Machine-learning estimates for possibly hypothetical materials:

Au2Si3 (No. 194), (0001) facet; ML-DFT-r2SCAN; WF: 4.6 eV
YAgTe2 (No. 15); ML-r2SCAN and r2SCAN+rVV10; ε∞: 10
GeBrF (Pna21); ML-DFT-r2SCAN; static relative permittivity: 17
Ta2CN (No. 141), (101) facet; ML-DFT-r2SCAN; specific surface energy: 2.0 J m-2
silver, dilute limit of W doping; ML-DFT-r2SCAN; ΔH_sol (elemental solute reference): 3.4 eV
Ti(0001)/LaN(100) interface; ML-r2SCAN+rVV10 (remark: this method failed a lab check); ideal work of separation: 2.7 J m-2
Mg2HgZnS4 (No. 121), Hg-site Pm, at the allowed chemical potentials that minimize its formation energy; ML-r2SCAN with HSE06 band edges (remark: further charges may be stable); formation energy with the Fermi level at midgap: 1.0 eV
Al (Fm-3m), dilute Cr solute; ML-DFT-r2SCAN; ΔH_sol (elemental solute reference): -0.4 eV